Crystal & Space group & Theory & Daylight through a 10 nm film [%] \\
\hline
monoclinic AgV2Te4 (silver vanadium telluride) & P2_1/m & ML-r2SCAN+rVV10 & 36 \\